Neural-network predictions (not calculations)

We ran ML-HSEsol on ZnTe2 in Pnnm and found that its electronic permittivity is 13.
We ran ML-r²SCAN on ThVO$_4$F in C2/m, No. 12 and found that its electronic permittivity is 3.6.